Machine-learning estimates, not calculations

α-quartz SiO2, nearest-neighbor pair of N replacing an O atom and Ba substituting for Si / ML-estimated HSE06 / binding energy (positive if they attract) (Ba_Si(-2) + N_O(-1) → Ba_Si–N_O(-3)) -1.79 eV
HfSiO4 (I41/amd), nearest-neighbor pair of S at an O site and Na at a Hf site / estimated HSE06 / binding energy when E_F lies at the valence band's top 3.8 eV
2H-MoS2 (P63/mmc), Si_S-Ta_Mo complex / estimated HSE06 / binding energy associated with Si_S(0) + Ta_Mo(-1) → Si_S–Ta_Mo(-1) -0.14 eV
diamond cubic Si (Fd-3m), 1NN complex of an interstitial C atom with the Ag_Si substitutional defect / surrogate HSE06 / energy gain upon Ag_Si(-1) + C_i(0) → Ag_Si–C_i(-1) 1.6 eV
monoclinic HfO2, P occupying one Hf site and Sn substituting for Hf side by side / surrogate HSE06 / charge-neutral pair binding energy 0.21 eV
α-Al2O3, Ga on Al's site next to Li on Al's site / ML-HSE06 / Fermi-level-dependent binding energy at the conduction band's bottom -1.17 eV
Cu2O (Pn-3m), first-neighbour pair formed by an extra Fe atom between lattice sites and Ca substituting for Cu / ML-predicted HSE06 / charge-conserving binding energy for Ca_Cu(+1) + Fe_i(0) → Ca_Cu–Fe_i(+1) 0.44 eV
4H-SiC (P63mc), extra, interstitial K atom beside In in place of one C atom / surrogate HSE06 / binding energy of the complex formed via In_C(0) + K_i(+1) → In_C–K_i(+1) 0.48 eV
wurtzite GaN, substitutional In on the Ga site paired with one Nb atom in place of a host Ga atom at nearest-neighbour distance / ML-HSE06 / neutral-state association energy 0.08 eV
rutile GeO2, empty O lattice site directly beside Se at a site normally held by O / ML-HSE06 / complex binding energy for total charge 0 0.73 eV
baddeleyite (ZrO2), Al_Zr-V_Zr complex / surrogate HSE06 / binding energy for Al_Zr(-1) + v_Zr(-2) → Al_Zr–v_Zr(-3) 0.7 eV
zinc-blende GaAs (F-43m), first-neighbour pair formed by an interstitial Na atom and the N_As substitutional defect / ML-estimated HSE06 / binding energy (positive if they attract) (N_As(0) + Na_i(+1) → N_As–Na_i(+1)) -0.13 eV
HfZrO4 (Pc), Be_Hf substitutional defect adjacent to the Ca-on-Hf substitution, an ordered alloy / ML-estimated HSE06 / binding energy when E_F lies at the conduction band's bottom -0.27 eV
bixbyite In2O3, Ge_In-Se_O pair / ML-HSE06 / binding energy (Fermi level at mid-gap) 0.39 eV
beta-Ga2O3 (C2/m), interstitial Ga next to interstitial O / ML-HSE06 / binding energy (positive if they attract) (Ga_i(+3) + O_i(-2) → Ga_i–O_i(+1)) 3.6 eV
zinc-blende ZnSe (F-43m), Ti substituting for Zn next to a F atom at an interstitial site / surrogate HSE06 / binding energy of the complex formed via Ti_Zn(+1) + F_i(-1) → Ti_Zn–F_i(0) 0.66 eV
CuAu-I ordered InGaAs2 (P-4m2), Nb on Ga's site next to interstitial Ga, an ordered alloy / ML-HSE06 / stabilization energy of the pair in Nb_Ga(0) + Ga_i(+1) → Nb_Ga–Ga_i(+1) 0.64 eV
wurtzite AlN (P63mc), Ge substituting for Al beside Fe in place of one Al atom / surrogate HSE06 / binding energy (positive if they attract) (Fe_Al(-1) + Ge_Al(+1) → Fe_Al–Ge_Al(0)) 0.62 eV
ZB InP, complex of the Y_In substitutional defect and Be occupying one In site at nearest-neighbour separation / ML-predicted HSE06 / binding energy when E_F lies at the conduction band's bottom 0.1 eV
InGaZnO4 (P2/m), Sb_Zn-K_i complex, an ordered alloy / ML-estimated HSE06 / binding energy for all-neutral constituents -0.27 eV
zircon (ZrSiO4), Mg_Zr substitution next to an O interstitial / surrogate HSE06 / binding energy (positive if they attract) (Mg_Zr(+1) + O_i(+1) → Mg_Zr–O_i(+2)) 1.33 eV
hexagonal La2O3, interstitial N and Cd at a site normally held by La side by side / ML-HSE06 / binding energy (positive if they attract) (between neutral defects) 2.48 eV
wurtzite ZnO, chlorine in place of one oxygen atom paired with substitutional zirconium on the zinc sublattice / estimated HSE06 / pair binding energy (Cl_O(+1) + Zr_Zn(+2) → Cl_O–Zr_Zn(+3)) -1.27 eV
zinc-blende ZnS, complex of a hafnium atom occupying a zinc site and sodium on the zinc site / estimated HSE06 / binding energy in the neutral charge state 3.14 eV